compound	symmetry	case	functional	electron work function [eV]
ErMn3Zn6InCu2	No. 225	(110) slab	ML-r²SCAN	4.12